Values estimated by a neural network for materials that may not exist.

formula; space group; case; method; remark; result
a-Ge₀.₂₈Hf₀.₂₅Zn₀.₂₄Y₀.₂₃Ox; -; -; ML-r2SCAN+rVV10; a learned potential made the glass; gravimetric density 6.3 g cm⁻³
Co₂Te₃; Pbcn, no. 60; -; ML-DFT-HSE06; -; predicted Eg 0.0 eV
(101̄2) AuPd₁₄Zr surface; P6₃/mmc, no. 194; -; ML-DFT-r2SCAN; -; work function φ 4.8 eV
Ge₈Ni₆ScTa₈; Amm2, no. 38; -; ML-DFT-r2SCAN; -; bulk modulus 199 GPa
CaLaPd2; Fm-3m; -; ML-DFT-r2SCAN; -; ΔEf -0.7 eV/atom
a-Ge–Si–Te–Se (9 at.% Ge, 43 at.% Si, 35 at.% Te and 13 at.% Se); -; -; ML-r2SCAN with HSE06's shift; "a learned potential made the glass; this method failed a lab check"; predicted Tauc gap 1.1 eV
BC₆Co₄Hf₃Ta₆; Pm, no. 6; -; ML-DFT-r2SCAN; -; predicted Eg 0.0 eV
Au₂YZn; Amm2, no. 38; -; ML-DFT-HSE06; -; predicted Eg 0.0 eV
AlVF5; Immm; -; ML-r2SCAN+U and HSE06; -; ion-clamped dielectric constant 2.0
CdO₆SiZnZr; P1̄, no. 2; Zn diffusion via vacancies, ion charge: 2, path: the easiest; ML-r2SCAN on a learned potential's paths; -; migration energy barrier 1.3 eV
monolayer PdSe2 on Pd(110); -; -; ML-r2SCAN+rVV10 with HSE06 band edges; this method failed a lab check; n-type barrier height 1.1 eV
RbCl·H₂O; Pmm2, no. 25; -; ML-r2SCAN+U; without LO-TO splitting; highest-frequency Γ mode without LO–TO splitting 3626 cm-1
Al₃Be₂Cu₅ScY; C2, no. 5; -; ML-DFT-r2SCAN; -; ΔEf -0.4 eV/atom
In₂PtS₆Si; P1̄, no. 2; -; ML-r2SCAN+rVV10; -; predicted Eg 1.1 eV
La(111)–BaO(110) (rock salt type) interface; -; -; ML-r2SCAN+rVV10 with HSE06 band edges; -; n-type barrier height -0.1 eV
double-layer HgTe₂; -; -; ML-r2SCAN+rVV10; this method failed a lab check; work of adhesion (Wad) 0.38 J m⁻²
Rh(001) on LaPO4(001) (monazite structure); -; -; ML-r2SCAN+rVV10 with HSE06 band edges; -; n-type barrier height 3.7 eV
ScNbO4; C2/c; (22-1) surface; ML-DFT-r2SCAN; -; ionization potential 7.5 eV
cubic CuI(100) with a tetragonal AlInAs₂(001) [zincblende (100)] overlayer; -; -; ML-r2SCAN+rVV10; this method failed a lab check; ideal work of separation (W_sep) 0.9 J m⁻²
(100) Mg₆S₈Sn surface; P4₃32, no. 212; -; ML-DFT-r2SCAN; -; ionization potential 6.0 eV
GeP₆Rb₁₄S₂₅Si; C2/c, no. 15; -; ML-DFT-HSE06; -; predicted Eg 3.4 eV
AlGaSe₃; P6₁, no. 169; -; ML-DFT-r2SCAN; -; r2SCAN electronic dielectric constant 6.1
interface of β-Al₀.₇₅In₀.₅Ga₀.₇₅O₃ with β-Al₁.₂₅Ga₀.₇₅O₃, strained to β-Al₁.₅Ga₀.₅O₃ (2̄01); -; -; an ML model of a dielectric-dependent hybrid+SOC; this method failed a lab check; conduction band discontinuity ΔEc (positive if higher in the second layer) 1.1 eV
C₅H₅AgClN₃O₃; P2₁2₁2, no. 18; F substituting for O; ML-DFT-HSE06; further charges may be stable; charge-state transition level (0/+1) referenced to the VBM 0.3 eV